Estimates from a network trained on simulations for real and hypothetical materials (not first-principles results)

At the ML-r2SCAN level, CaLa2MgIr (P4/mmm) shows an absorption cross section per particle volume (C_abs/V) for a small sphere immersed in water, 400 to 700 nm of 26.1 μm²/μm³.

At the ML-r2SCAN level, Ca3Pd4Sb4 (Immm) shows an absorption cross section per particle volume (C_abs/V) for a small sphere immersed in water, 400 to 700 nm of 17.4 μm²/μm³.

According to ML-r2SCAN, Cu3Ni21Sb16 (Cmce) has an absorption cross section per particle volume (C_abs/V) for a small sphere immersed in water, 400 to 700 nm of 18.5 μm²/μm³.

According to ML-r2SCAN, CaSrCu2Si2 (P-3m1) has an absorption cross section per particle volume (C_abs/V) for a small sphere immersed in water, 400 to 700 nm of 39.4 μm²/μm³.